Estimates, from a fitted model

Columns: ML-estimated refraction index; ML-estimated band gap [electronvolts]; ML-estimated total thermal conductivity [W/(m K)]; ML-estimated bulk modulus [GPa]
K2Sr(CO3)2, 1.56 6.37 1.35 40.9
Ag3ScH6 (P21/c, monoclinic), 2.57 1.98 7.7 56
potassium tetrafluoroindate, 1.40 7.14 2.77 40.5
NaH6ClO7, 1.44 7.60 1.17 23.2
terbium trihydride, 2.77 2.51 6.2 85
As4N6O, 2.20 2.98 7.2 45.6